Machine-learning estimates, not calculations

{"compound": "4H-SiC", "space_group": "P63mc", "system": "Al in place of one C atom next to a Zn_Si substitution", "method": "ML-predicted HSE06", "E_B (neutral) [eV]": 2.74}
{"compound": "HfZrO4", "space_group": "Pc", "system": "Be substituting for Hf next to Si substituting for Zr, an ordered alloy", "method": "ML-predicted HSE06", "remark": "shallow levels aren't counted", "(-2/-4) level measured from the valence band maximum [eV]": 5.34}